ML-HSE06 + spin-orbit coupling predicts that the junction between GaP and Zn0.6875Mg0.3125Se (substrate: GaAs(001)) (remark: this method failed a lab check) has a valence band offset of GaP with respect to Zn0.6875Mg0.3125Se of 0.81 eV.

ML-HSE06 + spin-orbit coupling predicts that the junction between In0.875Ga0.125As and Al0.4375Ga0.5625As0.0625Sb0.9375 (substrate: GaSb(110)) (remark: this method failed a lab check) has a valence band offset of In0.875Ga0.125As with respect to Al0.4375Ga0.5625As0.0625Sb0.9375 of -0.37 eV.

ML-HSE06 + spin-orbit coupling gives the junction between In0.4375Al0.4375Ga0.125As0.25P0.75 and In0.8125Ga0.1875As (substrate: InP(001)) (remark: this method failed a lab check) a valence band offset of In0.4375Al0.4375Ga0.125As0.25P0.75 with respect to In0.8125Ga0.1875As of -0.48 eV.

ML-HSE06 + spin-orbit coupling gives the junction between InAs and GaAs0.375P0.625 (substrate: In0.75Al0.25As(001)) (remark: this method failed a lab check) a valence band offset of InAs with respect to GaAs0.375P0.625 of -0.04 eV.

ML-HSE06 + spin-orbit coupling gives In0.3125Ga0.6875As0.6875P0.3125/In0.5Al0.5P on GaAs(001) (remark: this method failed a lab check) a valence band offset of In0.3125Ga0.6875As0.6875P0.3125 with respect to In0.5Al0.5P of 0.72 eV.

ML-HSE06 + spin-orbit coupling gives the junction between InP and AlAs0.4375Sb0.5625 (substrate: InAs0.9375Sb0.0625(110)) (remark: this method failed a lab check) a valence band offset of InP with respect to AlAs0.4375Sb0.5625 of -0.35 eV.

ML-HSE06 + spin-orbit coupling gives the junction between Si0.0625Ge0.9375 and In0.0625Al0.75Ga0.1875As0.8125P0.1875 (substrate: GaAs(110)) (remark: this method failed a lab check) a valence band offset of Si0.0625Ge0.9375 with respect to In0.0625Al0.75Ga0.1875As0.8125P0.1875 of 1.11 eV.

ML-HSE06 + spin-orbit coupling predicts that the junction between In0.0625Ga0.9375As0.25P0.75 and Al0.8125Ga0.1875As0.3125P0.6875 (substrate: GaAs(110)) (remark: this method failed a lab check) has a valence band offset of In0.0625Ga0.9375As0.25P0.75 with respect to Al0.8125Ga0.1875As0.3125P0.6875 of 0.43 eV.

ML-HSE06 + spin-orbit coupling gives the junction between In0.5625Ga0.4375As0.625P0.375 and Zn0.5625Cd0.4375S0.3125Se0.6875 (substrate: InAs0.125P0.875(110)) (remark: this method failed a lab check) a valence band offset of In0.5625Ga0.4375As0.625P0.375 with respect to Zn0.5625Cd0.4375S0.3125Se0.6875 of 0.85 eV.

ML-HSE06 + spin-orbit coupling predicts that the junction between In0.6875Ga0.3125As and In0.6875Al0.3125As0.875P0.125 (substrate: InP(001)) (remark: this method failed a lab check) has a valence band offset of In0.6875Ga0.3125As with respect to In0.6875Al0.3125As0.875P0.125 of 0.22 eV.

ML-HSE06 + spin-orbit coupling predicts that the junction between In0.125Al0.875N and In0.25Ga0.75N (substrate: GaN(0001)) (remark: this method failed a lab check) has a valence band offset of In0.125Al0.875N with respect to In0.25Ga0.75N of -0.71 eV.

ML-HSE06 + spin-orbit coupling gives the junction between ZnS0.6875Te0.3125 and Si0.25Ge0.75 (substrate: Si(001)) (remark: this method failed a lab check) a valence band offset of ZnS0.6875Te0.3125 with respect to Si0.25Ge0.75 of -0.91 eV.

ML-HSE06 + spin-orbit coupling gives the junction between GaAs0.1875P0.8125 and In0.375Ga0.625As0.9375Sb0.0625 (substrate: GaAs(001)) (remark: this method failed a lab check) a valence band offset of GaAs0.1875P0.8125 with respect to In0.375Ga0.625As0.9375Sb0.0625 of -0.49 eV.

ML-HSE06 + spin-orbit coupling predicts that the junction between In0.5Ga0.5As and In0.25Al0.3125Ga0.4375As0.375P0.625 (substrate: GaAs(001)) (remark: this method failed a lab check) has a valence band offset of In0.5Ga0.5As with respect to In0.25Al0.3125Ga0.4375As0.375P0.625 of 0.60 eV.

ML-HSE06 + spin-orbit coupling predicts that InP/AlAs on GaAs(001) (remark: this method failed a lab check) has a valence band offset of InP with respect to AlAs of 0.25 eV.

ML-HSE06 + spin-orbit coupling gives the junction between GaAs0.0625Sb0.9375 and Zn0.5Mg0.5Se (substrate: GaSb(001)) (remark: this method failed a lab check) a valence band offset of GaAs0.0625Sb0.9375 with respect to Zn0.5Mg0.5Se of 1.74 eV.

ML-HSE06 + spin-orbit coupling predicts that the junction between Zn0.5Cd0.5S and Ge0.875Sn0.125 (substrate: Ge(110)) (remark: this method failed a lab check) has a valence band offset of Zn0.5Cd0.5S with respect to Ge0.875Sn0.125 of -2.29 eV.

ML-HSE06 + spin-orbit coupling gives AlAs0.25Sb0.75/Zn0.5Cd0.5Se0.5625Te0.4375 on AlSb(001) (remark: this method failed a lab check) a valence band offset of AlAs0.25Sb0.75 with respect to Zn0.5Cd0.5Se0.5625Te0.4375 of 0.60 eV.

ML-HSE06 + spin-orbit coupling predicts that GaSb/InAs0.375P0.625 on AlAs(001) (remark: this method failed a lab check) has a valence band offset of GaSb with respect to InAs0.375P0.625 of 1.12 eV.

ML-HSE06 + spin-orbit coupling gives Zn0.25Mg0.75S0.4375Te0.5625/Al0.5Ga0.5As on InP(001) (remark: this method failed a lab check) a valence band offset of Zn0.25Mg0.75S0.4375Te0.5625 with respect to Al0.5Ga0.5As of -0.66 eV.

ML-HSE06 + spin-orbit coupling predicts that the junction between GaAs and Al0.5625Ga0.4375As0.4375Sb0.5625 (substrate: In0.9375Ga0.0625P(001)) (remark: this method failed a lab check) has a valence band offset of GaAs with respect to Al0.5625Ga0.4375As0.4375Sb0.5625 of -0.10 eV.

ML-HSE06 + spin-orbit coupling predicts that the junction between GaAs and In0.6875Ga0.3125P (substrate: Zn0.625Cd0.375Se(001)) (remark: this method failed a lab check) has a valence band offset of GaAs with respect to In0.6875Ga0.3125P of 0.49 eV.

ML-HSE06 + spin-orbit coupling predicts that the junction between GaAs0.9375P0.0625 and In0.5625Al0.4375P (substrate: GaAs(001)) (remark: this method failed a lab check) has a valence band offset of GaAs0.9375P0.0625 with respect to In0.5625Al0.4375P of 0.68 eV.

ML-HSE06 + spin-orbit coupling predicts that the junction between In0.8125Ga0.1875As and In0.6875Al0.3125As0.75Sb0.25 (substrate: GaAs(001)) (remark: this method failed a lab check) has a valence band offset of In0.8125Ga0.1875As with respect to In0.6875Al0.3125As0.75Sb0.25 of -0.21 eV.